# Output of a DFT surrogate for known or invented materials

Q: What does ML-r2SCAN with HSE06's shift give for Ge0.13Te0.16S0.71 glass (remark: a learned potential made the glass; this method failed a lab check)?
A: The predicted Tauc gap is 1.49 eV.

Q: What does ML-r2SCAN give for InPd5Te (1 1 0) (P4/mmm)?
A: The work function is 4.55 eV.

Q: What does ML-r2SCAN and HSE06 give for HgLa2B4O10 (P21/c)?
A: The static dielectric constant is 13.6.

Q: What does ML-r2SCAN give for a neutral In vacancy in CdIn (R-3m) (In-rich)?
A: The formation energy is 0.39 eV.

Q: What does ML-r2SCAN+rVV10 give for trigonal BeF2(10-10)/cubic Sc2O3(110) (remark: this method failed a lab check)?
A: The work of separation is 1.88 J/m².

Q: What does an ML model of a dielectric-dependent hybrid + SOC give for β-In0.25Ga1.75O3/β-Al1.5Ga0.5O3 on β-Al0.25In0.5Ga1.25O3(010) (remark: this method failed a lab check)?
A: The hole barrier from the first layer into the second is 0.10 eV.

Q: What does ML-HSE06 give for CoNa2O3 (C2/m)?
A: The predicted band gap is 2.60 eV.

Task: estimate the ML-r2SCAN+U result for the (-111) surface of SrNiV(PO4)2 (P-1).
Answer: surface energy 0.80 J/m²